Estimates, from a fitted model

Columns: ML-estimated formation enthalpy [eV/atom]; ML-estimated thermal conductivity [W/(m K)]; ML-estimated volume per atom [Å³ per atom]
MgTa₂Ge₆ = -0.24 14 17.08
DyGa₁₃ = -0.20 25 18.45
rhombohedral K₃BH₆ (#148) = -0.35 1.8 15.84
orthorhombic RbCdI₃ (#62) = -1.13 0.37 39.7
CoCrO₂ = -1.76 10 10.19
ScRe = -0.28 44 17.82
NaH₂BrO = -1.36 1.4 15.35
Fe₂Sb₃Cl₁₉ = -0.91 1.2 27.3
GdO3Rh = -2.45 4.8 11.63
H₄I₂O₃ = -0.58 1.6 15.66
TlIBr2 (Pnma) = -0.53 0.40 35.9
Ho₉MgGa₃S₁₉ = -1.97 1.5 21.8
RbPrF₄ = -3.96 2.2 16.63
Sc₂Ge = -0.88 5.4 20.4
P₄S₇ = -0.29 3.2 23.8
Ta₃Zn = -0.05 17 17.09
HfCd3Se2Cl6 = -1.42 0.68 25.9
Si4Te13 = -0.11 1.4 33.1
Sr₃Pd₄ = -0.61 42 23.8
Co3ScS3 = -0.95 2.8 14.79
Hg₂TeO₄ = -0.81 1.1 16.95
Si₃B₄Pb₂O₁₄ = -2.59 2.9 11.08
AgNLi₂ = -0.27 10 12.57
Cr₂N₂O = -1.01 11 9.83